Estimates, from a fitted model

# ML-estimated Debye temperature [kelvin]; ML-estimated room-temperature thermal conductivity [W/(cm K)]; ML-estimated bulk modulus [GPa]
LaCo2PGe (I4/mmm, tetragonal): 374 0.14 113
CaTl2GeS4: 189 0.0065 29.7
LaNi2P1.4Ge0.6: 387 0.13 114
CuHfS2: 270 0.017 81
LiIrO3 (Pnma): 432 0.076 156
AgNiO4V (Pnma, orthorhombic): 381 0.017 101
BaAg2Sb0.2As1.8: 197 0.032 54
Ti1.98Nb0.02Si: 580 0.22 139
Sr8Ge3O14: 389 0.022 75
Ni2MnCe (Fm-3m, cubic): 213 0.12 96
TiGa0.22Si1.78: 650 0.25 139
Cr3B: 746 0.29 250
Ba2Sr6CuSe3S10: 253 0.008 43.9
Ti3Si: 436 0.12 127
Zr4Ni2O: 266 0.030 154
LaYSe2O: 261 0.018 77
SbPIr (P2_1/c, monoclinic): 394 0.17 168
InMgZn2: 242 0.9 58
TlSCl: 136 0.0057 22.3
Hf3.25Sn0.75: 233 0.14 119
Rb3Pd: 86.7 0.18 7.0
ErCo4Zn: 326 0.17 137
Ce3Ag3Sb4: 236 0.015 68
BiNi2: 217 0.15 114
CuZn2InO4: 380 0.08 144
Rb2Sr3S4: 237 0.018 33.9
SrSbCr2O13: 255 0.018 25.8
TiAlSi2 (Fm-3m): 632 0.33 122
Mn2.66Rh4.8Au0.2B2: 355 0.15 212
Co0.25Ni0.75Sb2: 274 0.25 105
Mn2.15Ir5BSi (P4/mbm, tetragonal): 298 0.11 257
Zr0.2P0.8: 471 0.063 97